Surrogate-model predictions for known or invented materials:

ML-r²SCAN gives glassy Al18.1Si13.9Mg6.6O61.5 (remark: a learned potential made the glass) an energy of formation (E_form) of -3.0 eV atom⁻¹.
ML-r2SCAN+D3 gives glassy gallium-arsenic-antimony-selenium-sulfur (10 at.% Ga, 17 at.% As, 23 at.% Sb, 7 at.% Se and 43 at.% S) (remark: a learned potential made the glass) an energy of formation (E_form) of -0.2 eV atom⁻¹.
ML-r²SCAN predicts that glassy Si18Y15.8Al3.8O56.9N5.6 (remark: a learned potential made the glass) has an energy of formation (E_form) of -3.1 eV atom⁻¹.
ML-r²SCAN gives glassy Mg20.5Si17.3Ti2.4O59.8 (remark: a learned potential made the glass) an energy of formation (E_form) of -2.9 eV atom⁻¹.
ML-r²SCAN gives glassy Y17.3Si16.2La3.3O63.2 (remark: a learned potential made the glass) an energy of formation (E_form) of -3.4 eV atom⁻¹.
ML-r2SCAN+D3 gives glassy gallium-silicon-tellurium-selenium (25 at.% Ga, 5 at.% Si, 22 at.% Te and 48 at.% Se) (remark: a learned potential made the glass) an energy of formation (E_form) of -0.3 eV atom⁻¹.
ML-r2SCAN+D3 gives glassy germanium-arsenic-selenium (29 at.% Ge, 20 at.% As and 51 at.% Se) (remark: a learned potential made the glass) an energy of formation (E_form) of -0.1 eV atom⁻¹.
ML-r²SCAN predicts that glassy Si22.4Al7.5Y5.7O64.5 (remark: a learned potential made the glass) has an energy of formation (E_form) of -3.1 eV atom⁻¹.
ML-r²SCAN predicts that glassy Si17Al17Ti2.2O63.8 (remark: a learned potential made the glass) has an energy of formation (E_form) of -3.0 eV atom⁻¹.
ML-r²SCAN predicts that amorphous Ga73Al27 oxynitride with 37% N (remark: a learned potential made the glass) has an energy of formation (E_form) of -1.8 eV atom⁻¹.
ML-r2SCAN+D3 predicts that glassy germanium-silicon-antimony-tellurium (26 at.% Ge, 6 at.% Si, 15 at.% Sb and 53 at.% Te) (remark: a learned potential made the glass) has an energy of formation (E_form) of 0.1 eV atom⁻¹.
ML-r²SCAN gives glassy Si22.5Ti6Sc5.6Ta3.4O39.3N23.1 (remark: a learned potential made the glass) an energy of formation (E_form) of -2.3 eV atom⁻¹.
ML-r²SCAN predicts that glassy Si18.2Y18.2O63.6 (remark: a learned potential made the glass) has an energy of formation (E_form) of -3.4 eV atom⁻¹.
ML-r²SCAN gives glassy Si15.5Ta11.2Al9.4O45.4N18.5 (remark: a learned potential made the glass) an energy of formation (E_form) of -2.3 eV atom⁻¹.
ML-r²SCAN predicts that glassy Ta19.7Si11.6O61.1N7.6 (remark: a learned potential made the glass) has an energy of formation (E_form) of -2.7 eV atom⁻¹.
ML-r2SCAN+D3 predicts that amorphous Ge23As18Ga59 (remark: a learned potential made the glass) has an energy of formation (E_form) of -0.3 eV atom⁻¹.